Calculated results with some random noise added

Q: What does approximate HSE06 give for one Nb atom in place of a host Hf atom and one N atom in an interstitial position side by side in monoclinic HfO2 (remark: Nb_Hf–N_i can rearrange into a lower defect; N_i(-3) can rearrange into a lower defect; the host may rearrange around N_i(-3); N_i can rearrange into a lower defect)?
A: The energy released by the reaction Nb_Hf(-1) + N_i(-3) → Nb_Hf–N_i(-4) is -0.22 eV.